Properties predicted by machine learning

At the ML-r2SCAN meta-GGA level, Pd3Ir (space group C2/m, No. 12) shows an E_form of 0.1 eV per atom.
According to ML-r2SCAN meta-GGA, AgBOS (space group Pbcm, No. 57) has an E_form of -1.1 eV per atom.
At the ML-r²SCAN+rVV10 level, IrS (space group P4_2/mmc, No. 131) shows an E_form of -0.1 eV per atom.
At the ML-r²SCAN+rVV10 level, In8Cu7LiS16 (space group I-4, No. 82) shows an E_form of -0.7 eV per atom.
According to ML-HSE06+D3, MgCdGe2As4 (space group I-4, No. 82) has an E_form of -0.2 eV per atom.
According to ML-r2SCAN meta-GGA, Cu15Pr2Rh2 (space group I4/mmm, No. 139) has an E_form of -0.1 eV per atom.
According to ML-r2SCAN meta-GGA, Al6Pt4Ca (space group P-6m2, No. 187) has an E_form of -1.1 eV per atom.
At the ML-r²SCAN+rVV10 level, Nb2O5 (space group I41/amd) shows an E_form of -2.9 eV per atom.